# A fitted model's guesses for materials that may not exist (not simulated directly)

[ML-r²SCAN] molybdenum, dilute La solute: dissolution energy from the elemental solute = 3.39 eV